Estimates, from a fitted model

Columns: ML-estimated lattice parameter a [angstroms]; ML-estimated highest phonon frequency [cm⁻¹]; ML-estimated volume per atom [Å³ per atom]
cubic LaNaK2I6 [Fm-3m, cubic] is 12.13, 160, 44
tetragonal MnLi5Se2S [P4/mmm, tetragonal] is 5.867, 410, 17.5
rhombohedral Sn2Ni2ZrHo [R3m, rhombohedral] is 6.063, 230, 19.7
cubic CdLi2Cl4 [Fd-3m, cubic] is 9.94, 320, 22
cubic InY3P [Pm-3m, cubic] is 4.960, 300, 25
tetragonal Mn0.94Sb0.06O2 [P42/mnm, tetragonal] is 4.516, 780, 9.6
tetragonal CdAg0.965Ni0.005Sb0.8415As0.1485 [I-4c2, tetragonal] is 9.07, 160, 23
cubic PdAl2 [Fm-3m, cubic] is 5.899, 290, 16.9
cubic Mn6AgCl6 [Pa-3, cubic] is 8.09, 330, 21
hexagonal Pt2LuH [P63/mmc, hexagonal] is 3.879, 730, 13.9
tetragonal Zn3As2S8 [P-4n2, tetragonal] is 8.22, 450, 22
tetragonal Ag2GdGe2 [I4/mmm, tetragonal] is 4.221, 270, 19.6
cubic Fe4Sc11 [Fm-3m, cubic] is 7.71, 260, 20
tetragonal Bi4Nb5 [I4/m, tetragonal] is 10.63, 240, 23
cubic GaLi3P2 [Ia-3, cubic] is 6.70, 430, 16.3
hexagonal Mo0.745Cl0.023Ti0.032B2 [P6/mmm, hexagonal] is 4.167, 930, 8.8
hexagonal Zn0.6Fe0.4S [P63mc, hexagonal] is 4.065, 360, 19.2
cubic ZrAsRh3 [Pm-3m, cubic] is 5.858, 280, 15.2
tetragonal DyAu8.16Ge3.84 [I4/mmm, tetragonal] is 7.46, 210, 18.0
hexagonal YSr3B3O9 [P63cm, hexagonal] is 9.78, 1300, 13.0
tetragonal Na3H5Pd [P4/mbm, tetragonal] is 7.44, 1500, 12.6
trigonal Ga2Na2B2O7 [P-31c, trigonal] is 7.23, 1300, 12.2
cubic Ag3Sn20Eu4 [Pm-3n, cubic] is 7.81, 170, 27
hexagonal Ti2SAl [P63/mmc, hexagonal] is 3.216, 440, 15.8
Li3SmAs2 [P-3m1] is 4.225, 370, 18.2
cubic MgPdP [F-43m, cubic] is 7.31, 350, 16.1
cubic potassium hexachloroplumbate(IV) [Fm-3m, cubic] is 9.86, 290, 29
CsLaO2 [R-3m] is 3.666, 410, 21
cubic ordered Ba0.75Ca0.25PbO3 [Im-3, cubic] is 6.41, 630, 15.2
cubic NiSbTe [F-43m, cubic] is 6.49, 230, 21
Rb6Ho3Ta2F8S32 [R-3c] is 12.56, 620, 25
Ba0.9Sr5.1Yb2W3S18 [R-3m] is 9.75, 460, 24